Estimates from a network trained on simulations for known or invented materials (not calculations):

When Ag alloyed with Bi (T = 750 K) is calculated with ML-r²SCAN, the free energy of segregation to grain boundaries is -0.31 eV.
We ran ML-r²SCAN on the (10-10) surface of ZrIrIn (P-62m) and found that its adsorption energy of O by r2SCAN is -2.05 eV.
We ran ML-r²SCAN on the (311) face of AgAlS₂ (Fd3̄m, cubic) and found that its surface energy is 0.38 J/m2.
When hexagonal MoS₂(0001) deposited on hexagonal YCu₅(0001) is calculated with ML-r²SCAN+rVV10 (remark: this method failed a lab check), the work of separation is 1.40 J/m².
When P63/mmc C(0001) on P-1 Te3SeO8(001) is calculated with ML-r²SCAN+rVV10 with HSE06 band edges (remark: this method failed a lab check), the electron barrier is 1.45 eV.
When the (0001) face of Th₄C₃N (R3̄m, rhombohedral) is calculated with ML-RPBE, the adsorption energy of C by RPBE is 2.16 eV.
We ran ML-r²SCAN on the (001) face of Ni₃P (Cmcm, orthorhombic) and found that its surface energy is 2.01 J/m2.
When an Oᵢ center in BaSr₂Ti₃O₉ (P2₁/c, monoclinic) is calculated with ML-r²SCAN with HSE06 band edges (remark: further charges may be stable), the transition level above valence band (+1/0) is 0.89 eV.
When a GaAs₁₋ₓSbₓ (x = 0.5)/InAs heterostructure on Al₀.₅₆₂₅Ga₀.₄₃₇₅Sb(001) is calculated with ML-HSE06 + spin-orbit coupling (remark: this method failed a lab check), the hole barrier from the first layer into the second is 0.45 eV.
When ZnSe(110) with an IrSn overlayer is calculated with ML-r²SCAN, the interface energy is 0.99 J/m².
When a Mg_In center in In₈As₇P (F4̄3m, cubic) is calculated with ML-HSE (remark: further charges may be stable), the transition level above valence band (0/-1) is 0.03 eV.
We ran ML-RPBE on the (023) surface of HfTa2P4 (Cmcm) and found that its adsorption energy of O by RPBE is -1.40 eV.